Machine-learning estimates, not calculations

TaN(10-10) (P-62m) on a ZnTiO3(0001) substrate by estimated r2SCAN+rVV10 (remark: this method failed a lab check: work of separation) => work of separation 2.81 J/m^2
Hf3AlN(021) on an AlTi4N3(0001) substrate by estimated r2SCAN+rVV10 => work of separation 4.1 J/m^2
Zr(0001) on a WSi2(110) (molybdenum disilicide type) substrate by estimated r2SCAN+rVV10 (remark: this method has passed no lab check, and failed one on pairs that react) => work of separation 4.17 J/m^2
ThIr5(11-21) on an YbHg(111) substrate by estimated r2SCAN+rVV10 => work of separation 2.95 J/m^2